ML estimates for materials that may not exist (not calculations)

glassy Ge₃₆As₁₀Ga₅₄ / an ML model of a learned potential / density ρ 4.9 g cm⁻³